Surrogate-model predictions

[estimated r2SCAN+rVV10] I4/mmm Mn3Ga(001) on Pnma Ni2Si(001): ideal work of separation (W_sep) = 3.92 J m-2
[estimated r2SCAN+rVV10] LaInO₃(001) with a CuZn(110) overlayer (remark: this method failed a lab check: a work of adhesion's change between two substrates): separation work = 1.38 J m-2
[estimated r2SCAN+rVV10] P4̄m2 AlGaAs₂(100) [zincblende (110)] on Pnnm FeP₂(010): ideal work of separation (W_sep) = 1.24 J m-2
[estimated r2SCAN+rVV10] P6₃/mmc Ti(101̄0) on P4₂/mnm RuO₂(101): ideal work of separation (W_sep) = 7.23 J m-2
[estimated r2SCAN+rVV10] I4/mmm La2BiO2(101) on Pnma BiCuS2(100) (remark: this method failed a lab check: work of separation): ideal work of separation (W_sep) = 1.05 J m-2
[estimated r2SCAN+rVV10] MgWO₄(010) with a V(110) overlayer (remark: this method failed a lab check: a work of adhesion's change between two substrates): separation work = 2.44 J m-2
[estimated r2SCAN+rVV10] Fddd TiSi₂(010) on P6/mmm SrPd₅(101̄0): ideal work of separation (W_sep) = 4.25 J m-2
[estimated r2SCAN+rVV10] C2/m Pt₃Si(110) on Pmc2₁ AlInN₂(010) [wurtzite (10-10)] (remark: this method failed a lab check: work of separation): ideal work of separation (W_sep) = 2.7 J m-2
[estimated r2SCAN+rVV10] C-terminated W₂C(110) with a Ni(111) overlayer (remark: this method has passed no lab check, and failed one on pairs that react): separation work = 3.53 J m-2
[estimated r2SCAN+rVV10] R3m BaTiO₃(112̄0) on I4̄2d ZnSnAs₂(110): ideal work of separation (W_sep) = 1.04 J m-2
[estimated r2SCAN+rVV10] Cmcm BaZnOS(010) on P-3m1 BaMg2Sb2(0001): ideal work of separation (W_sep) = 0.45 J m-2
[estimated r2SCAN+rVV10] Pm3̄m ZrIr₃(100) on Cm InGa₃N₄(010) [wurtzite (11-20)] (remark: this method failed a lab check: work of separation): ideal work of separation (W_sep) = 3.9 J m-2
[estimated r2SCAN+rVV10] P6/mmm YCu5(0001) on P-3m1 BaMg2Bi2(0001) (remark: this method failed a lab check: work of separation): ideal work of separation (W_sep) = 2.02 J m-2
[estimated r2SCAN+rVV10] Fd3̄m PrMg₂(100) on Im3̄m V(100): ideal work of separation (W_sep) = 2.76 J m-2
[estimated r2SCAN+rVV10] Pbam Pb₃O₄(100) on F4̄3m BN(110): ideal work of separation (W_sep) = 1.55 J m-2
[estimated r2SCAN+rVV10] P4₂/mnm SnO₂(100) on R3̄m RbHoSe₂(101̄4): ideal work of separation (W_sep) = 0.72 J m-2
[estimated r2SCAN+rVV10] Pm3̄m HoRh(111) on P6₃/mmc Ti₃SiC₂(0001): ideal work of separation (W_sep) = 4.21 J m-2
[estimated r2SCAN+rVV10] Cmcm ScGe(001) on P4/mmm MnPt(110): ideal work of separation (W_sep) = 2.96 J m-2
[estimated r2SCAN+rVV10] P2₁/m NbSe₃(001) on P6₂22 NbGe₂(101̄0): ideal work of separation (W_sep) = 1.59 J m-2
[estimated r2SCAN+rVV10] Pnma NiGe(011) on Cmcm CrB(111): ideal work of separation (W_sep) = 2.93 J m-2
[estimated r2SCAN+rVV10] Pm3̄m TiRe(100) on R3̄m BaGeF₆(112̄0) (remark: this method failed a lab check: work of separation): ideal work of separation (W_sep) = 0.85 J m-2
[estimated r2SCAN+rVV10] Pm3̄m ZrIr₃(111) on R3̄m Sb₂Te₂Se(0001) (remark: this method failed a lab check: work of separation): ideal work of separation (W_sep) = 1.66 J m-2
[estimated r2SCAN+rVV10] R3m InSe(0001) on P2/c MgWO₄(010): ideal work of separation (W_sep) = 0.27 J m-2
[estimated r2SCAN+rVV10] R3̄m HgIn(101̄4) on Pm3̄m Ba₃SnO(100): ideal work of separation (W_sep) = 1.46 J m-2